Crystal; Theory; Remark; E_form [eV atom⁻¹]
glassy In0.96Hf0.04O1.52; ML-r²SCAN+rVV10; a learned potential made the glass; -1.87